Surrogate-model predictions for materials that may not exist (not first-principles results):

Compound & Method & Remark & Result \\
\hline
Hf$_{0.8}$Be$_{0.2}$O$_{1.8}$/GaSb interface & ML-r²SCAN with hybrid band edges & a learned potential made the glass; this method failed a lab check & ΔE$_{c}$ (Hf$_{0.8}$Be$_{0.2}$O$_{1.8}$ relative to GaSb) 2.46 eV \\
CuS$_{2}$ contact to ZnTe (001) & ML-DFT-r2SCAN & - & interfacial energy 0.02 J m⁻² \\